Machine-learning estimates, not calculations

Crystal & Method & Work of separation [J/m²] \\
\hline
Pnma SrHfO$_{3}$ (010) on top of Pm$\bar{3}$m CsPbCl$_{3}$ (100) & ML-predicted r²SCAN+rVV10 & 1.14 \\
Im$\bar{3}$m Fe (100) on top of P6$_{3}$mc MoN (10$\bar{1}$0) & ML-predicted r²SCAN+rVV10 & 4.2 \\